TiAl-terminated Ti3AlC(111) covered by Cd(0001)
functional: ML-r2SCAN+rVV10
remark: this method failed a lab check
work of separation: 2.42 J/m²

Ni4InO7 (space group #123), neutral O monovacancy (V_O), under oxygen-rich conditions
functional: ML-r2SCAN
defect formation energy: 2.00 eV

RbAg(HF2)2 (space group I222)
functional: ML-r2SCAN
remark: without LO-TO splitting
top optical phonon: 2037 cm⁻¹

KI(100) (Fm-3m)/SrTiO3(110) (Pm-3m) heterojunction
functional: ML-r2SCAN+rVV10 with HSE06 band edges
valence offset (film less substrate): 0.77 eV